# ML estimates (not simulated directly)

NbPdBe7 (R-3m) by ML-r²SCAN (remark: without LO-TO splitting) => highest phonon wavenumber at q = 0 (without LO–TO splitting) 731 cm^-1
melt-quenched amorphous 45ZrO₂-42SiO₂-13SrO (mol%) by ML-r2SCAN with HSE06's shift (remark: a learned potential made the glass; this method failed a lab check) => predicted Eg (Tauc) 5.57 eV
SrYAgTe₂Se (Cmcm) by ML-r2SCAN+rVV10 => hole effective mass mh* 0.54 m₀
Na2PoBiSbS6 (P1), neutral S vacancy, S-rich by ML-HSE06 => defect formation energy 1.21 eV